Surrogate-model predictions

{"formula": "Si-I", "case": "complex of a carbon atom at an interstitial site and interstitial potassium", "xc": "ML-HSE06", "remark": "shallow levels aren't counted", "thermodynamic +1/0 level above the valence band [eV]": 0.65}
{"formula": "SiC", "sg": "P63mc", "case": "nitrogen hopping via vacancies, 4H, on C's site, paired with a vacancy of C, charge 0", "xc": "surrogate HSE06", "energy barrier for diffusion (excluding formation) [eV]": 3.78}
{"formula": "GaSb", "sg": "F-43m", "case": "Pt_int in the 0 charge state, zinc-blende", "xc": "ML-estimated HSE06", "migration enthalpy [eV]": 0.54}
{"formula": "monoclinic HfO2", "case": "complex of Ti on the Hf site and a Be_i interstitial", "xc": "ML-HSE06", "binding energy when E_F lies at the conduction band's bottom [eV]": 0.05}
{"formula": "α-Ge", "case": "interstitial copper beside interstitial chlorine", "xc": "estimated HSE06", "remark": "shallow levels aren't counted", "+2/+1 level, VBM-referenced [eV]": 0.35}
{"formula": "ZrO2", "sg": "P21/c", "case": "Mo_i^+6, monoclinic", "xc": "ML-predicted r2SCAN", "migration enthalpy [eV]": 2.25}
{"formula": "β-Ga2O3", "sg": "C2/m", "case": "nearest-neighbour configuration of the Zn-on-Ga substitution and one As atom in place of a host Ga atom", "xc": "ML-predicted HSE06", "binding energy (Fermi level at the host's own trapped hole's level) [eV]": -0.08}
{"formula": "zinc-blende InP", "case": "interstitially diffusing Zr in charge state +2", "xc": "ML-predicted HSE06", "kinetic barrier to long-range diffusion [eV]": 1.57}